Estimates, from a fitted model

For each compound: ML-estimated high-frequency permittivity; ML-estimated bulk modulus B [gigapascals]; ML-estimated formation enthalpy [eV/atom]; ML-estimated band gap [eV]
CsTlI₂ | 4.10, 11.4, -1.18, 3.26
R-3m SmGa2O4 | 3.89, 164, -2.82, 4.35
Ba2Cu(BrO)2 | 4.42, 45.2, -2.28, 2.02
MgSb₂F₁₂ (magnesium hexafluoroantimonate) | 2.00, 22.0, -2.63, 6.65
Sr₃La₃In₃Si₂O₁₆ | 3.66, 125, -3.08, 4.43
Pt₀.₉₉Pd₀.₀₈Se₁.₉S₀.₁ | 18.2, 55, -0.35, 0.82
Mg₁.₆Ca₀.₄Si₅N₈ | 3.99, 182, -1.35, 5.24
ZnB₂Se₄ | 6.6, 66, -0.44, 3.06
Rb₀.₀₁₈Cu₁.₇₈₂S | 8.8, 78, -0.27, 2.08
K₃VSe₄ | 4.53, 17.7, -1.14, 1.82
Cs₂P₄O₁₁ | 2.32, 25.9, -2.48, 7.39
YSnTe₃ | 11.3, 29.8, -0.89, 0.54
LaCo₀.₉Ga₀.₁O₃ | 6.3, 154, -2.61, 0.71
Sr2Ga2O5 | 3.31, 110, -2.70, 4.68
NaMgBN₂ | 3.02, 69, -0.96, 3.72
Na₂Ga₂B₂O₇ (P321, No. 150) | 2.45, 58, -2.41, 4.06
Pnma IrSrS3 | 9.8, 86, -1.15, 1.12
NaAsSe3 | 6.1, 18.6, -0.46, 1.82
IrIO | 7.7, 46.6, -0.46, 1.43
Ge₂Sb₂N₄O | 5.3, 52, -0.26, 2.75
TiBr₀.₀₄Cl₁.₉₆ | 4.25, 21.2, -1.78, 2.19
LaNdO3 | 4.35, 132, -3.74, 5.06
LuZnO₃ | 3.81, 163, -2.79, 3.80
Al₀.₃₁₃₆Rh₀.₃₂₆₄In₀.₁₃Ga₀.₂₃N | 7.7, 198, -0.57, 2.05